Estimates from a network trained on simulations for possibly hypothetical materials:

ML-r2SCAN run on niobium monoboride/6H-SiC(0001) contact finished: interfacial energy σ = 2.78 J m⁻²